Approximate values from a learned model for known or invented materials (not simulated directly):

Compound	Space group	Method	C44 [GPa]
Na2BaCrO5	I4/mcm	ML-r2SCAN meta-GGA	29